Calculated results with some random noise added

crystal & system & method & remark & pair binding energy (Ga$_{Al}$′′ + Ga$_{Al}^{×}$ -> (Ga$_{Al}$-Ga$_{Al}$)′′, positive means attraction) [eV] \\
\hline
corundum (alumina) & gallium–gallium defect pair (Ga$_{Al}$–Ga$_{Al}$) & approximate HSE06 hybrid DFT & some electrons of Ga_Al–Ga_Al(-2) may be the host's own; some electrons of Ga_Al(-2) may be the host's own & 0 \\